compound	theory	density [g/cc]
amorphous Si-Al-Sc-O-N (cation ratio Si:Al:Sc = 56:35:9, N/(N+O) = 0.29)	an ML model of a learned potential	2.8
amorphous Si-Sc-Ti-Ta-O-N (cation ratio Si:Sc:Ti:Ta = 74:12:8:6, N/(N+O) = 0.37)	an ML model of a learned potential	3.2
amorphous As35Si5Se46Ge14	an ML model of a learned potential	4.1
amorphous Si73Sr14Y13 oxynitride with 13% N	an ML model of a learned potential	3.1
amorphous Si–As–Se–S (8 at.% Si, 47 at.% As, 28 at.% Se and 17 at.% S)	an ML model of a learned potential	3.7
amorphous Ge–As–Te–Se (44 at.% Ge, 32 at.% As, 18 at.% Te and 6 at.% Se)	an ML model of a learned potential	5.0
amorphous Ge–Sb–Te–Se (13 at.% Ge, 4 at.% Sb, 33 at.% Te and 50 at.% Se)	an ML model of a learned potential	4.8
amorphous silicon scandium magnesium oxide (Sc/(Si+Sc+Mg) = 0.18, Mg/(Si+Sc+Mg) = 0.04)	an ML model of a learned potential	2.4
amorphous Y-Si-Al-Ti-O-N (cation ratio Y:Si:Al:Ti = 50:36:11:3, N/(N+O) = 0.16)	an ML model of a learned potential	4.1
amorphous SiAlScOx (Si:Al:Sc = 45:35:20)	an ML model of a learned potential	2.7
amorphous SiAlTiOx (Si:Al:Ti = 50:39:11)	an ML model of a learned potential	2.5
amorphous Ge81Cr19 oxide	an ML model of a learned potential	3.2
amorphous AlScGeOx (Al:Sc:Ge = 45:30:25)	an ML model of a learned potential	3.5
amorphous Ge9Sb2Te85Se4	an ML model of a learned potential	5.6
amorphous silicon tantalum oxide (Ta/(Si+Ta) = 0.18)	an ML model of a learned potential	3.1
amorphous Si–As–Sb–Te (18 at.% Si, 20 at.% As, 22 at.% Sb and 40 at.% Te)	an ML model of a learned potential	5.1